Estimated by a model fitted to DFT

compound, method, remark, work of separation [J/m²]
Cu (100)/Rh (100) junction, surrogate r²SCAN+rVV10, -, 3.98
ScB12 (111)/rhombohedral Ga2O3 (10-11) junction, surrogate r²SCAN+rVV10, this method failed a lab check: work of separation, 3.21
Mo5Si3 (110)/K2PdCl6 (110) junction, surrogate r²SCAN+rVV10, this method failed a lab check: work of separation, 2.2
DyH2 (111)/LiC (101) junction, surrogate r²SCAN+rVV10, this method failed a lab check: work of separation, 0.78
Cmcm NiB(010) on C2/m Al2O3(100), surrogate r²SCAN+rVV10, this method failed a lab check: work of separation, 0.85
IrO2 (100)/Cu2SiSe3 (010) junction, surrogate r²SCAN+rVV10, this method failed a lab check: work of separation, 1.71
Cu6Sn5 (110)/RuAl (100) junction, surrogate r²SCAN+rVV10, -, 4.24
TaSi2 (10-10)/V3Si (100) junction, surrogate r²SCAN+rVV10, -, 4.9
Pb (100)/hexagonal C (0001) junction, surrogate r²SCAN+rVV10, -, 0.37
I-42d AgGaSe2(110) on P21/c LaVO4(010), surrogate r²SCAN+rVV10, -, 0.71
NaMgF3 (101)/Na4OI2 (001) junction, surrogate r²SCAN+rVV10, -, 0.26
Pnma FeB(001) on Fm-3m YH2(110), surrogate r²SCAN+rVV10, -, 1.85